Compound & Symmetry & System & Functional & Remark & Result \\
\hline
a-Ge$_{0.23}$Si$_{0.07}$Te$_{0.39}$Se$_{0.31}$ & - & - & an ML model of a learned potential & - & density 4.57 g/cm³ \\
Ge$_3$As$_4$ & I$\bar{4}$2m & (001)-oriented surface & ML-DFT (r2SCAN) & - & ionization energy 5.05 eV \\
CaMgGePb$_3$S$_6$ & P2$_1$/m & P on the S site (PS) & ML-hybrid DFT (HSE06) & further charges may be stable & transition level above valence band (0/-1) 0.00 eV \\
AlY$_5$TeO$_{12}$ & C2 & temperature: 300 & ML-DFT (r2SCAN) & - & mean lattice thermal conductivity with one isotope of each element at 300 K by the Boltzmann equation in r2SCAN 7.4 W/(m K) \\
Pr$_3$SbSe$_3$ & I4$_1$32 & (100)-oriented surface, from the bulk band edges & ML-hybrid DFT (HSE06) & 4f levels left out & ionization energy 4.65 eV \\
crystalline NbW on amorphous HfSiO4 with 7 O/nm² between them & - & - & ML-DFT (r2SCAN) & a learned potential made the glass & unrelaxed work of separation 1.55 J/m² \\
TaNiNdCaO$_6$ & P$\bar{1}$ & - & ML-r2SCAN+U & - & energy of formation -3.11 eV/atom \\
lanthanum indium antimonide La$_2$InSb$_2$ & Cmmm & - & ML-DFT (r2SCAN) & - & energy of formation -1.02 eV/atom \\
Zn3Ge5Re4O6N10 & R3m & - & ML-DFT (r2SCAN) & - & bulk modulus 242 GPa \\
strontium rhodium niobium oxide Sr$_4$RhNbO$_8$ & Pm & Nb monovacancy (VNb), at the defect's most favorable μ limit & ML-r2SCAN with HSE06 band edges & further charges may be stable & formation energy with Fermi level in mid gap 0.26 eV \\
monolayer arsenene on Pb(111) & - & - & ML-r2SCAN+rVV10 & - & unrelaxed work of separation 0.41 J/m² \\
silver tungsten oxide Ag$_2$WO$_4$ & I$\bar{4}$2m & - & ML-DFT (r2SCAN) & - & predicted band gap 1.78 eV \\
yttrium silver telluride YAgTe$_2$ & P$\bar{4}$2$_1$m & (100)-oriented surface, from the bulk band edges & ML-hybrid DFT (HSE06) & - & ionization energy 5.91 eV \\
a-Ge$_{0.1}$Si$_{0.12}$Te$_{0.56}$Se$_{0.22}$ & - & - & ML-r2SCAN+D3 & a learned potential made the glass & formation energy -0.05 eV/atom \\
Ge$_2$TeSe & Pm & interstitial H atom ($\mathrm{H_{i}}$) & ML-hybrid DFT (HSE06) & further charges may be stable & transition level above valence band (0/-1) 0.01 eV \\
calcium aluminum palladium oxide CaAl$_2$PdO$_6$ & R3 & (10$\bar{1}$4)-oriented surface & ML-r2SCAN+U & - & surface energy 1.55 J/m2 \\